* C8H13N3O5 (space group P21): ML-r2SCAN+rVV10 conduction-band effective mass 9.6 m_e
* BiRhBr6 (space group C2): ML-r2SCAN+rVV10 conduction-band effective mass 1.60 m_e
* Ba8Zr3Nb4O24 (space group P-3m1), carriers: electrons: ML-HSE06 with spin-orbit coupling where it matters, over all directions conduction-band effective mass 0.98 m_e
* trigonal BiSiTe<sub>3</sub> (space group P-31m, No. 162): ML-r2SCAN+rVV10 conduction-band effective mass 0.173 m_e
* triclinic Gd<sub>3</sub>Te<sub>12</sub>Y<sub>5</sub> (space group P1, No. 1): ML-r2SCAN meta-GGA conduction-band effective mass 0.76 m_e
* triclinic GeNi<sub>16</sub>O<sub>48</sub>Si<sub>15</sub> (space group P1, No. 1): ML-r2SCAN+U conduction-band effective mass 32 m_e
* triclinic F<sub>4</sub>H<sub>26</sub>O<sub>10</sub>S<sub>2</sub>Se<sub>18</sub> (space group P-1, No. 2): ML-r2SCAN+rVV10 conduction-band effective mass 1.89 m_e
* hexagonal Cs<sub>3</sub>I<sub>9</sub>In<sub>2</sub> (space group P6<sub>3</sub>/mmc, No. 194): ML-r2SCAN+U+rVV10 conduction-band effective mass 0.55 m_e
* triclinic C<sub>8</sub>H<sub>12</sub>NNaO<sub>10</sub> (space group P-1, No. 2): ML-r2SCAN+rVV10 conduction-band effective mass 7.7 m_e
* monoclinic AlBr<sub>3</sub>NiS (space group P2<sub>1</sub>/c, No. 14): ML-r2SCAN+rVV10 conduction-band effective mass 11.1 m_e
* monoclinic H<sub>14</sub>La<sub>4</sub>MoO<sub>10</sub>Tc (space group P2<sub>1</sub>, No. 4): ML-r2SCAN+rVV10 conduction-band effective mass 15.1 m_e
* monoclinic H<sub>8</sub>O<sub>8</sub>Si<sub>16</sub>Th (space group C2/c, No. 15): ML-r2SCAN+rVV10 conduction-band effective mass 1.19 m_e
* orthorhombic CuO<sub>3</sub>Si (space group Pmma, No. 51): ML-r2SCAN meta-GGA conduction-band effective mass 11.3 m_e
* monoclinic Fr<sub>3</sub>LiMg<sub>2</sub>Sn<sub>4</sub>Te<sub>8</sub> (space group C2/m, No. 12): ML-r2SCAN+rVV10 conduction-band effective mass 0.33 m_e
* monoclinic InO<sub>4</sub>SrTl (space group P2<sub>1</sub>/m, No. 11): ML-r2SCAN meta-GGA conduction-band effective mass 0.30 m_e
* Sb4MnSe7 (space group Pm): ML-r2SCAN+rVV10 conduction-band effective mass 0.277 m_e